Machine-learning estimates, not calculations

Task: estimate the ML-estimated r2SCAN+rVV10 result for P63/mmc Mg(0001) on F-43m InP(110) (remark: this method failed a lab check: work of separation).
Answer: work of separation 1.07 J/m²

Task: estimate the ML-estimated r2SCAN+rVV10 result for Ca₂PI (101̄4) [R3̄m] with a HfS₂ (0001) [P3̄m1] overlayer.
Answer: work of separation 0.39 J/m²

Q: What does ML-estimated r2SCAN+rVV10 give for RbO (011) [Immm] with a CdTe (111)B [F4̄3m] overlayer?
A: The work of separation is 0.56 J/m².

Task: estimate the ML-estimated r2SCAN+rVV10 result for DyH₂ (110) [Fm3̄m] with an AuSn (0001) [P6₃/mmc] overlayer.
Answer: work of separation 2.01 J/m²

Task: estimate the ML-estimated r2SCAN+rVV10 result for ZrSe₂ (0001) [P3̄m1] with a Rb₂Se (110) [Fm3̄m] overlayer.
Answer: work of separation 0.31 J/m²

Task: estimate the ML-estimated r2SCAN+rVV10 result for Cr₂O₃ (011̄2) [R3̄c] with a MgTiO₃ (011̄2) [R3̄] overlayer.
Answer: work of separation 3.34 J/m²

Task: estimate the ML-estimated r2SCAN+rVV10 result for I4/mcm W2B(001) on Pm-3m MgAu(111).
Answer: work of separation 3.22 J/m²

Q: What does ML-estimated r2SCAN+rVV10 give for Pm-3m MgAu(110) on Pm-3m CoGa(110)?
A: The work of separation is 2.41 J/m².